| Crystal | Functional | Remark | Work per unit area to separate the interface into two free surfaces [J/m2] |
|---|---|---|---|
| film of cubic SrTe(100) on tetragonal PdS(001) | ML-r²SCAN+rVV10 | this method failed a lab check | 0.95 |
| film of tetragonal Ta2B(001) on tetragonal KGa3(112) | ML-r²SCAN+rVV10 | this method failed a lab check | 2.76 |